Wherever a method is named below, the value is a machine-learned estimate of what it would give, not a calculation or measurement. Some random noise has been added.

We report the surrogate r2SCAN meta-GGA dopant segregation energy (best interface site relative to the semiconductor interior, negative if the interface is preferred) for the Nb (bcc)/Si(100) interface with one Ge atom in place of a host Si atom (remark: an idealized interface) as 0.1 eV.
If surrogate r2SCAN meta-GGA is used for the S_i defect at the boundary between Ge(110) and a film of TaGe₂ (CrSi2 type) (remark: an idealized interface), the resulting segregation energy is -1.9 eV.
We report the surrogate r2SCAN meta-GGA interface segregation energy (lowest-energy interface site minus semiconductor bulk site) for Ru at an interstitial site at the interface of Si(111) with an overlayer of TiCu₂Al (relaxed from COD 1541231) (remark: an idealized interface) as -2.14 eV.
The surrogate r2SCAN meta-GGA number for the minimum segregation energy (interface minus semiconductor interior, at the most favourable site) of the Pd₂Ge/SiGe(100) heterointerface hosting an extra Ag atom between lattice sites (remark: an idealized interface) is -2.43 eV.
Method: surrogate r2SCAN meta-GGA; property: minimum segregation energy (interface minus semiconductor interior, at the most favourable site); structure: the P_Si substitutional defect at the interface of Si(100) with an overlayer of TaYO₄ (remark: an idealized interface; a learned potential made the glass); value: -0.81 eV.
Result for the Te_Si substitutional defect where Pb (fcc) meets Si(110) (remark: an idealized interface), surrogate r2SCAN meta-GGA level, best-site segregation energy: -2.15 eV.
For PtGa₂ on Ge(111) with an interstitial Hf atom at the interface (remark: an idealized interface), surrogate r2SCAN meta-GGA gives the interface segregation energy as about -3.51 eV.
For the Os/Si(100) interface with a substitutional In atom (remark: an idealized interface), we find the surrogate r2SCAN meta-GGA best-site segregation energy to be -1.7 eV.
